monolayer GeS on Pt(111)
functional: ML-r²SCAN+rVV10
W_ad (unrelaxed): 2.30 J m-2

interface between Tm and GaN(000-1)
functional: ML-r²SCAN with HSE06 band edges
remark: this method failed a lab check; 4f levels left out
electron injection barrier: 0.33 eV

tetragonal CrTi2O7 in P4/mmm, No. 123
functional: an ML model of an optimally tuned hybrid with spin-orbit coupling
predicted band gap E_g: 2.00 eV

rhombohedral K4Zn7Ge6Sb10 in R3m, No. 160
functional: ML-r2SCAN
average lattice thermal conductivity κ_L at 300 K without isotope scattering (Boltzmann transport equation, r2SCAN): 0.96 W m-1 K-1

Rh(001) on Ta2O5(111) (B-type pentoxide structure)
functional: ML-r²SCAN+rVV10
remark: this method failed a lab check
reversible work per unit area to separate the interface into two free surfaces: 1.43 J m-2

MoRh/a-HfO2 interface, interfacial oxygen 4.5 nm⁻²
functional: ML-r2SCAN
remark: a learned potential made the glass; this method failed a lab check
EWF: 4.72 eV

cubic CdZn3Te4 in P-43m, No. 215, substitutional lithium impurity at the zinc site, defect formation energy minimized over growth conditions
functional: ML-r²SCAN+rVV10 with HSE06 band edges
remark: further charges may be stable
formation energy ΔE_f with the Fermi level at the center of the bandgap: -0.12 eV

In0.625Ga0.375As0.6875P0.3125/InGaP (81.25% In) interface, (001) orientation, at the in-plane lattice constant of InP
functional: ML-HSE06+SOC
remark: this method failed a lab check
barrier height for holes going from the first layer to the second layer: 0.28 eV

hexagonal Lu5Sn3Ga in P63/mcm, No. 193, (10-10)-oriented surface
functional: ML-RPBE
RPBE-calculated hydrogen adsorption energy ΔE_H*: -0.77 eV

rhombohedral La3Ni7Zn2 in R-3m, No. 166
functional: ML-r2SCAN
predicted band gap E_g: 0.00 eV

tetragonal Li3Ga3Ge2Si in P-4m2, No. 115, (103)-oriented surface
functional: ML-r2SCAN
VBM depth below vacuum: 3.82 eV

AcAlSe3 in R-3c, Ac migration by the interstitial mechanism, charge: 3, path: the easiest
functional: ML-r²SCAN on a learned potential's paths
migration barrier E_m: 0.90 eV

orthorhombic W2ZnSi2 in Cmmm, No. 65
functional: ML-r2SCAN
elastic shear modulus: 119 GPa

hexagonal LaPt3Ga2 in P6/mmm, No. 191, (10-10)-oriented surface
functional: ML-r2SCAN
γ_surf: 1.39 J m-2

amorphous Sb64Te36
functional: ML-r²SCAN+rVV10
remark: a learned potential made the glass
formation energy: 0.06 eV atom⁻¹

orthorhombic Ba2Ca2NF5 in Immm, No. 71
functional: ML-HSE06
predicted band gap E_g: 2.83 eV